Learned estimates of DFT results (not first-principles results)

When trigonal YPt₂In₂ (P3̄m1) is calculated with ML-r²SCAN, the ħω_p,min is 4.15 eV.
When orthorhombic CoIn₆Bi₂ (Amm2) is calculated with ML-r2SCAN+rVV10, the ħω_p,min is 3.27 eV.
We ran ML-r²SCAN on tetragonal Y₅Cu₂NiPt₄Au (P4/mmm) and found that its ħω_p,min is 3.24 eV.
We ran ML-r²SCAN on tetragonal CaIr₂GaSi (P4/nmm) and found that its ħω_p,min is 3.81 eV.
When tetragonal InCoAl₅ (P4/mmm) is calculated with ML-r²SCAN, the ħω_p,min is 4.63 eV.
When orthorhombic Ta₂Nb₂Pd (Fmmm) is calculated with ML-r²SCAN, the ħω_p,min is 4.60 eV.
When hexagonal CaNiAl (P6̄2m) is calculated with ML-r²SCAN, the ħω_p,min is 3.46 eV.
We ran ML-r²SCAN on monoclinic CoAu₂Mo₂Te₅ (P2₁/m) and found that its ħω_p,min is 0.73 eV.
We ran ML-r2SCAN+U on rhombohedral NaMn₃(CO₃)₄ (R32) and found that its ħω_p,min is 0.60 eV.
We ran ML-r2SCAN+rVV10 on orthorhombic Rb₂Mn₃SnTe₄Se₃ (Fdd2) and found that its ħω_p,min is 0.31 eV.
We ran ML-r²SCAN on tetragonal ThCu₂Ge₂ (I4/mmm) and found that its ħω_p,min is 3.55 eV.
When orthorhombic Rh₄CSi₃ (Imm2) is calculated with ML-r²SCAN, the ħω_p,min is 1.99 eV.
We ran ML-r²SCAN on orthorhombic LaInPtSn (Pmmm) and found that its ħω_p,min is 4.36 eV.
We ran ML-r²SCAN on orthorhombic TaVMo₃ (Cmcm) and found that its ħω_p,min is 5.93 eV.
When orthorhombic HfTi₂NiRe₂Al₃ (Amm2) is calculated with ML-r²SCAN, the ħω_p,min is 1.72 eV.
When ScNi2Sn3 (I4/mmm) is calculated with ML-r²SCAN, the ħω_p,min is 3.00 eV.
We ran ML-r²SCAN on monoclinic Ti₄Fe₃Mn₂ (C2/m) and found that its ħω_p,min is 2.72 eV.
When Ca8In2Co6Ge3 (P1) is calculated with ML-r²SCAN, the ħω_p,min is 0.95 eV.
We ran ML-r²SCAN on orthorhombic La₂Cu₃Ru₄Ge₂ (Cmmm) and found that its ħω_p,min is 2.26 eV.
We ran ML-r2SCAN+rVV10 on Sr2LaBi2Sb4 (P1) and found that its ħω_p,min is 1.28 eV.
We ran ML-r²SCAN on monoclinic Sr₃Au (C2/m) and found that its ħω_p,min is 2.29 eV.
We ran ML-r2SCAN+rVV10 on monoclinic RbCePdS₃ (P2₁/m) and found that its ħω_p,min is 0.04 eV.
We ran ML-r²SCAN on hexagonal La₂YMg₄Sn₃Au₈ (P6/mmm) and found that its ħω_p,min is 2.86 eV.
We ran ML-r²SCAN on tetragonal ScNiRuB₂ (I4̄m2) and found that its ħω_p,min is 4.22 eV.